Surrogate-model predictions

According to ML-predicted DFT-HSE06, the Ba_Ga-Fe_Ga complex in monoclinic Ga₂O₃ has an association energy (Fermi level in the middle of the gap, isolated defects minus complex) of 0.11 eV.